# Machine-learning estimates for possibly hypothetical materials (not first-principles results)

Calculations on Ca₅BTe₄ (space group I4/m) with ML-r2SCAN+rVV10 yield an average volume per atom of 30 Å^3/atom.